Estimated by a model fitted to DFT

With ML-estimated r2SCAN+rVV10, we obtain for the Pb (001)–Ta2O5 (111) interface (remark: this method failed a lab check: a work of adhesion's change between two substrates) an ideal work of separation of 0.4 J/m².
With ML-estimated r2SCAN+rVV10, we obtain for ZrW2 (111) on Ti2AlN (0001) an ideal work of separation of 5.3 J/m².
With ML-estimated r2SCAN+rVV10, we obtain for Al2Ge2O7 (110) on CaWO4 (101) an ideal work of separation of 1 J/m².
With ML-estimated r2SCAN+rVV10, we obtain for ScGe (010) on LaCu2 (0001) an ideal work of separation of 2.3 J/m².